compound & symmetry & system & theory & result \\
\hline
CsYGeS4 & P21 & - & ML-r2SCAN and r2SCAN+rVV10 & static dielectric constant ε$_0$ 8.9 \\
Ag2CaGeS4 & I-4 & (100) surface, from the bulk band edges & ML-DFT-r2SCAN & ionization potential 6.25 eV \\